# Approximate values from a learned model

Within ML-r2SCAN+rVV10, the orthorhombic W2C (010)/cubic LaZn (110) interface (remark: this method failed a lab check) is found to have a work of separation (WoS) of 3.62 J/m². the bcc Na (100)/cubic Ir (100) interface was studied in ML-r2SCAN+rVV10 (remark: this method failed a lab check), where its work of separation (WoS) equals 2.15 J/m². Within ML-r2SCAN+rVV10, the cubic ZnSe (110)/hexagonal Al5C3N (0001) interface (remark: this method failed a lab check) is found to have a work of separation (WoS) of 0.37 J/m². Within ML-r2SCAN+rVV10, the cubic TiN (100)/antiperovskite K3OI (110) interface (remark: this method failed a lab check) is found to have a work of separation (WoS) of 0.27 J/m². Within ML-r2SCAN+rVV10, P21/c Bi2O3(010) on Pca21 ZrO2(100) (remark: this method failed a lab check) is found to have a work of separation (WoS) of 0.98 J/m². the tetragonal BaMoO4 (001)/tetragonal MnGa (110) interface was studied in ML-r2SCAN+rVV10 (remark: this method failed a lab check), where its work of separation (WoS) equals 0.89 J/m². the cubic RbH (100)/hexagonal CdSe (0001)A interface, fit 2 was studied in ML-r2SCAN+rVV10 (remark: this method failed a lab check), where its work of separation (WoS) equals 0.76 J/m². Within ML-r2SCAN+rVV10, the cubic RbBr (110)/rhombohedral Ga2O3 (01-12) interface (remark: this method failed a lab check) is found to have a work of separation (WoS) of 0.46 J/m². Within ML-r2SCAN+rVV10, the perovskite GdScO3 (001)/tetragonal ZnF2 (100) interface (remark: this method failed a lab check) is found to have a work of separation (WoS) of 2.35 J/m². Within ML-r2SCAN+rVV10, Pm-3n Mo3Si(100) on P42/mnm MoO2(101) (remark: this method failed a lab check) is found to have a work of separation (WoS) of 3.39 J/m². Within ML-r2SCAN+rVV10, Pmmn CuTe(001) on P3121 Te(10-10) (remark: this method failed a lab check) is found to have a work of separation (WoS) of 0.26 J/m². the trigonal CaCd2As2 (0001)/orthorhombic Al4CO4 (110) interface was studied in ML-r2SCAN+rVV10 (remark: this method failed a lab check), where its work of separation (WoS) equals 0.82 J/m². Within ML-r2SCAN+rVV10, the cubic AlP (110)/orthorhombic SrSn (010) interface (remark: this method failed a lab check) is found to have a work of separation (WoS) of 0.84 J/m². Within ML-r2SCAN+rVV10, Ia-3 Mg3P2(110) on P6/mmm YCo5(10-10) (remark: this method failed a lab check) is found to have a work of separation (WoS) of 2.47 J/m². Within ML-r2SCAN+rVV10, the orthorhombic YGe (001)/cubic GaAs (100) interface (remark: this method failed a lab check) is found to have a work of separation (WoS) of 1.63 J/m². P21 HfZrO4(001) [ferroelectric hafnia (100)] on Amm2 BaTiO3(100) was studied in ML-r2SCAN+rVV10 (remark: this method failed a lab check), where its work of separation (WoS) equals 1.99 J/m².